# Values estimated by a neural network (not simulated directly)

- Cd/GaAs (100) metal-semiconductor junction: ML-r2SCAN meta-GGA interface energy 0.58 J/m^2
- Ti3Au/4H-SiC (0001) metal-semiconductor junction: ML-r2SCAN meta-GGA interface energy 1.25 J/m^2
- NbPtSi/GaN (10-10) metal-semiconductor junction: ML-r2SCAN meta-GGA interface energy 1.79 J/m^2
- Mo2B on Ga2AsSb(001): ML-r2SCAN meta-GGA interface energy 1.52 J/m^2
- Gd3Si5/ZnSe (110) metal-semiconductor junction: ML-r2SCAN meta-GGA interface energy -0.61 J/m^2
- AuCu3/InAs (100) metal-semiconductor junction: ML-r2SCAN meta-GGA interface energy 0.84 J/m^2
- Au3In on GaSb(001): ML-r2SCAN meta-GGA interface energy 0.32 J/m^2
- V3Ge/Si (111) metal-semiconductor junction, with Pt segregation: ML-r2SCAN meta-GGA interface energy -0.04 J/m^2
- YRh5 on Si(110): ML-r2SCAN meta-GGA interface energy -3.32 J/m^2
- TaRh3/6H-SiC (000-1) metal-semiconductor junction: ML-r2SCAN meta-GGA interface energy 1.00 J/m^2
- YCu2/4H-SiC (0001) metal-semiconductor junction: ML-r2SCAN meta-GGA interface energy 1.21 J/m^2
- Tl on c-BN(110): ML-r2SCAN meta-GGA interface energy 3.49 J/m^2
- LaIr5/H-terminated diamond (111) metal-semiconductor junction: ML-r2SCAN meta-GGA interface energy -0.02 J/m^2
- Al/Ga2AsSb (001) metal-semiconductor junction: ML-r2SCAN meta-GGA interface energy 0.71 J/m^2
- La5Si3 on ZnO(0001): ML-r2SCAN meta-GGA interface energy -4.13 J/m^2
- AuCu3/Ga2AsP (110) metal-semiconductor junction: ML-r2SCAN meta-GGA interface energy 0.97 J/m^2
- Pt/GaP (110) metal-semiconductor junction: ML-r2SCAN meta-GGA interface energy -1.04 J/m^2
- VRh3 on ZnSe(110): ML-r2SCAN meta-GGA interface energy 1.12 J/m^2
- Yb3Ge5/InAs (100) metal-semiconductor junction: ML-r2SCAN meta-GGA interface energy 0.28 J/m^2
- MoNi3/GaP (100) metal-semiconductor junction: ML-r2SCAN meta-GGA interface energy 0.56 J/m^2
- Mo/ZnS (110) metal-semiconductor junction: ML-r2SCAN meta-GGA interface energy 1.40 J/m^2
- Rh2Ge/SiGe (110) metal-semiconductor junction: ML-r2SCAN meta-GGA interface energy -0.23 J/m^2
- YTe/InGaAs2 (110) metal-semiconductor junction: ML-r2SCAN meta-GGA interface energy -0.25 J/m^2
- NiSb2/Si (110) metal-semiconductor junction, with Be segregation: ML-r2SCAN meta-GGA interface energy 0.68 J/m^2